Calculated results with some random noise added

{"formula": "A-lanthana", "case": "V_O-Ge_La associate", "xc": "approximate HSE", "binding energy (positive if they attract) (Ge_La(-1) + v_O(0) → Ge_La–v_O(-1)) [eV]": 0.9}
{"formula": "ZnTe", "sg": "F-43m", "case": "Cl on Te's site next to N on Te's site", "xc": "approximate HSE", "remark": "the host may rearrange around Cl_Te–N_Te(-2); the host may rearrange around Cl_Te(-1)", "binding energy (positive if they attract) (Cl_Te(-1) + N_Te(-1) → Cl_Te–N_Te(-2)) [eV]": -0.19}
{"formula": "4H-silicon carbide", "case": "N_C-Cl_C associate", "xc": "approximate HSE", "transition level above valence band (+1/0) [eV]": 2.84}
{"formula": "bixbyite yttria", "case": "Pd_i diffusion, charge state +2, unpaired electrons: 2", "xc": "approximate r²SCAN", "remark": "If the spin changes on the way, to 0 unpaired electrons, the barrier in r2SCAN could be as low as 1.27 eV; If the spin changes on the way, to 0 unpaired electrons, the barrier in HSE06 could be as low as 1.28 eV", "migration barrier (in all three dimensions) [eV]": 1.53}
{"formula": "monoclinic zirconium dioxide", "case": "N_O-N_O associate", "xc": "approximate HSE", "transition level below conduction band (+3/+2) [eV]": 3.48}
{"formula": "aluminum nitride (AlN)", "case": "V_N-Mg_Al associate", "xc": "approximate HSE", "transition level above valence band (-1/-2) [eV]": 5.28}
{"formula": "gallium arsenide (GaAs)", "case": "Zn_Ga-Ga_As associate", "xc": "approximate HSE", "transition level above valence band (+1/0) [eV]": 0.23}
{"formula": "gallium nitride (GaN)", "case": "In_Ga-C_N associate", "xc": "approximate HSE", "remark": "the host may rearrange around C_N(+3)", "binding energy (positive if they attract) (C_N(+3) + In_Ga(0) → C_N–In_Ga(+3)) [eV]": 0.75}
{"formula": "monoclinic hafnia", "sg": "P21/c", "case": "S_O-S_O associate", "xc": "approximate HSE", "remark": "a level of S_O–S_O may be missing", "binding energy (positive if they attract) (between neutral defects) [eV]": 0.69}
{"formula": "silicon (Si)", "case": "C_i-Au_Si associate", "xc": "approximate HSE", "remark": "Au_Si–C_i(-1) can rearrange into a lower defect; Au_Si–C_i can rearrange into a lower defect", "binding energy (positive if they attract) (Au_Si(-1) + C_i(0) → Au_Si–C_i(-1)) [eV]": 1.81}
{"formula": "zinc selenide (ZnSe)", "case": "C_i diffusion, charge state 0, unpaired electrons: 2", "xc": "approximate r²SCAN", "remark": "If the spin changes on the way, to 0 unpaired electrons, the barrier in r2SCAN could be as low as 0.99 eV; If the spin changes on the way, to 0 unpaired electrons, the barrier in HSE06 could be as low as 0.88 eV; In r2SCAN, in the smaller cell, this record's own spin lies at only 0.86 eV at the highest saddle of the path with 0 unpaired electrons", "migration barrier (in all three dimensions) [eV]": 1.33}
{"formula": "alpha-Al2O3", "sg": "R-3c", "case": "C on Al's site next to Hf on Al's site", "xc": "approximate HSE", "remark": "C_Al–Hf_Al(-3) has rearranged away from the named sites; the host may rearrange around C_Al–Hf_Al(-3); the host may rearrange around C_Al(-3)", "binding energy (positive if they attract) (C_Al(-3) + Hf_Al(0) → C_Al–Hf_Al(-3)) [eV]": 2.91}
{"formula": "beta-Si3N4", "sg": "P63/m", "case": "B on Si's site next to Mg on Si's site", "xc": "approximate HSE", "transition level above valence band (0/-2) [eV]": 0.96}
{"formula": "cubic BAs", "sg": "F-43m", "case": "vacancy of As next to a vacancy of B", "xc": "approximate HSE", "remark": "v_As–v_B can rearrange into a lower defect; v_As(0) can rearrange into a lower defect", "binding energy (positive if they attract) (between neutral defects) [eV]": 2.76}
{"formula": "HZO (HfZrO4)", "sg": "Pc", "case": "Y_Zr-W_Hf associate, ordered alloy phase", "xc": "approximate HSE", "remark": "some electrons of W_Hf–Y_Zr(-4) may be the host's own; some electrons of W_Hf–Y_Zr(-5) may be the host's own", "transition level above valence band (-4/-5) [eV]": 5.51}
{"formula": "hafnium silicate (HfSiO4)", "sg": "I41/amd", "case": "H_i-Si_Hf associate", "xc": "approximate HSE", "remark": "the host may rearrange around Si_Hf(+2)", "binding energy (positive if they attract) (Fermi level at the valence band's top) [eV]": 0.03}